Rough figures, taken from calculations and perturbed at random

Within approximate HSE06, a substitutional Ca impurity at the La site neighboring a substitutional N impurity at the O site in rhombohedral perovskite LaAlO3 is found to have an association energy for Ca_La′ + N_O^{×} → (Ca_La–N_O)′ (positive = bound) of 0.32 eV. Within approximate HSE06, B on C's site next to a vacancy of C in 3C-SiC [F-43m] is found to have an acceptor level (0/1-) above E_v of 2.33 eV.